ML-DFT (r2SCAN) predicts that a dilute Pt solute in Cu (space group Fm-3m) has a solution energy referenced to the solute's elemental chemical potential of -0.59 eV.